Surrogate-model predictions

Calculations on the oxygen–sulfur complex ($\mathrm{O_{i}}$–$\mathrm{S_{O}}$) in bixbyite indium(III) oxide (space group #206) with estimated HSE yield a binding energy (positive if they attract) (S_O(+2) + O_i(0) → S_O–O_i(+2)) of 1.98 eV.

With ML-estimated HSE, we obtain for the nitrogen–nitrogen complex ($\mathrm{N_{i}}$–$\mathrm{N_{O}}$) in monoclinic hafnia (space group #14) a binding energy (positive if they attract) (Fermi level at the conduction band's bottom) of -0.56 eV.

Calculations on the iron–chlorine complex ($\mathrm{Fe_{i}}$–$\mathrm{Cl_{i}}$) in beta-gallium(III) oxide (space group #12) with ML-estimated HSE yield a binding energy (positive if they attract) (Fermi level at the conduction band's bottom) of 0.5 eV.

Calculations on Br on O's site next to interstitial C in α-Al2O3 (space group R-3c) with ML-estimated HSE (remark: shallow levels aren't counted) yield a transition level above valence band (+3/+2) of 2.16 eV.

With ML-predicted HSE, we obtain for the oxygen–aluminum complex ($\mathrm{O_{Zr}}$–$\mathrm{Al_{Zr}}$) in monoclinic zirconium dioxide (space group #14) (remark: shallow levels aren't counted) a transition level above valence band (-1/-2) of 3.44 eV.

Calculations on cadmium diffusing interstitially in silicon (q = 0) with ML-predicted r²SCAN yield a migration barrier of 0.88 eV.

Calculations on vacancy-assisted diffusion of substitutional fluorine on silicon sites in 3C-silicon carbide (q = +1) with surrogate r²SCAN yield a migration barrier of 6.71 eV.

Calculations on interstitial N next to interstitial Na in α-quartz SiO2 (space group P3221) with ML-estimated HSE (remark: shallow levels aren't counted) yield a transition level above valence band (0/-2) of 7.56 eV.

With estimated HSE, we obtain for Sr on In's site next to interstitial C in CuAu-I ordered InGaAs2 (space group P-4m2) (an ordered alloy) a binding energy (positive if they attract) (Sr_In(-1) + C_i(+1) → Sr_In–C_i(0)) of 0.64 eV.

With ML-HSE, we obtain for the carbon–zirconium complex ($\mathrm{C_{i}}$–$\mathrm{Zr_{Cu}}$) in cuprite (copper(I) oxide) a binding energy (positive if they attract) (Zr_Cu(+1) + C_i(0) → Zr_Cu–C_i(+1)) of 0.8 eV.